Within ML-r2SCAN, CaCu2Se3 [C2/m] is found to have a real permittivity ε′ at 633 nm of 2. Si3BO [Cmcm] was studied in ML-r2SCAN, where its real permittivity ε′ at 633 nm equals 10. Within ML-r2SCAN, FeMn [Pm-3m] is found to have a real permittivity ε′ at 633 nm of 0. Within ML-r2SCAN, Mg3Zr12Al2Cu [P4/mmm] is found to have a real permittivity ε′ at 633 nm of -4.